Surrogate-model predictions

When the $\mathrm{Zn_{Ge}}$–$\mathrm{Bi_{Ge}}$ complex in Ge is calculated with surrogate hybrid DFT (HSE06), the binding energy (positive if they attract) (Bi_Ge(+1) + Zn_Ge(-2) → Bi_Ge–Zn_Ge(-1)) is 0.8 eV. We ran ML-hybrid DFT (HSE06) on the $\mathrm{Cu_{i}}$–$\mathrm{Hf_{Zn}}$ complex in ZnSe (remark: shallow levels aren't counted) and found that its transition level above valence band (+1/0) is 2.35 eV. When the $\mathrm{Mg_{Si}}$–$\mathrm{Be_{Si}}$ complex in tetragonal HfSiO$_4$ in I4$_1$/amd is calculated with estimated hybrid DFT (HSE06) (remark: shallow levels aren't counted), the transition level below conduction band (-2/-3) is 4.81 eV. When the $\mathrm{F_{N}}$–$\mathrm{Be_{Si}}$ complex in sinoite (Si$_2$N$_2$O) is calculated with ML-hybrid DFT (HSE06) (remark: shallow levels aren't counted), the transition level below conduction band (0/-2) is 1.98 eV. We ran ML-estimated hybrid DFT (HSE06) on the $\mathrm{In_{Si}}$–$\mathrm{Cl_{C}}$ complex in 4H-SiC in P6$_3$mc (remark: shallow levels aren't counted) and found that its transition level above valence band (0/-1) is 2.9 eV. We ran ML-hybrid DFT (HSE06) on the $\mathrm{Zn_{Si}}$–$\mathrm{As_{N}}$ complex in beta-Si$_3$N$_4$ in P6$_3$/m and found that its binding energy (positive if they attract) (As_N(0) + Zn_Si(-2) → As_N–Zn_Si(-2)) is 0.15 eV. When the $\mathrm{Cr_{i}}$–$\mathrm{Sb_{Sn}}$ complex in rutile SnO$_2$ in P4$_2$/mnm is calculated with ML-estimated hybrid DFT (HSE06), the binding energy (positive if they attract) (Sb_Sn(+1) + Cr_i(0) → Sb_Sn–Cr_i(+1)) is 0.15 eV. When the $\mathrm{O_{i}}$–$\mathrm{F_{i}}$ complex in ZnTe is calculated with ML-estimated hybrid DFT (HSE06), the binding energy (positive if they attract) (F_i(0) + O_i(0) → F_i–O_i(0)) is 0.51 eV. When the $\mathrm{K_{i}}$–$\mathrm{As_{Si}}$ complex in Si is calculated with ML-hybrid DFT (HSE06), the binding energy (positive if they attract) (Fermi level at the valence band's top) is -0.39 eV. We ran ML-estimated hybrid DFT (HSE06) on the $\mathrm{Zn_{In}}$–$\mathrm{C_{In}}$ complex in cubic In$_2$O$_3$ and found that its binding energy (positive if they attract) (Fermi level at the conduction band's bottom) is 0.76 eV. We ran ML-estimated DFT (r2SCAN) on migration of the sulfur interstitial in GaSb (q=0) and found that its migration barrier is 0.84 eV. We ran surrogate hybrid DFT (HSE06) on Nb on Be's site next to Se on O's site in wurtzite BeO in P63mc and found that its binding energy (positive if they attract) (Nb_Be(-3) + Se_O(0) → Nb_Be–Se_O(-3)) is 1.58 eV. We ran estimated hybrid DFT (HSE06) on migration of the iron interstitial in monoclinic ZrO$_2$ in P2$_1$/c (monoclinic, q=+1) and found that its migration barrier is 2.74 eV. When the $\mathrm{Ti_{Al}}$–$\mathrm{As_{Al}}$ complex in AlAs is calculated with ML-estimated hybrid DFT (HSE06), the binding energy (positive if they attract) (Fermi level at the conduction band's bottom) is 0.26 eV. We ran ML-hybrid DFT (HSE06) on the $\mathrm{Na_{i}}$–$\mathrm{F_{O}}$ complex in cubic Cu$_2$O in Pn$\bar{3}$m (remark: shallow levels aren't counted) and found that its transition level above valence band (+2/0) is 0.34 eV. We ran estimated hybrid DFT (HSE06) on the $\mathrm{Li_{Ga}}$–$\mathrm{Ag_{Ga}}$ complex in GaAs and found that its binding energy (positive if they attract) (Ag_Ga(0) + Li_Ga(0) → Ag_Ga–Li_Ga(0)) is 0.53 eV.